# Predictions of a model fitted to DFT (not simulated directly)

Compound, Space group, Functional, Result
Bi2CoMnO6, "R3, #146", ML-HSE, estimated direct gap Eg^dir 2.27 eV
LiGa2S4, Fddd, ML-r2SCANh, atomic volume 21.5 Å3/atom
CLiO2, "C2/c, #15", ML-optB86b-vdW, ρ_calc 2.09 g/cc
CeO6Ra2Ru, "Fm-3m, #225", ML-r²SCAN, vibrational Helmholtz free energy at 100 K 45.7 meV per atom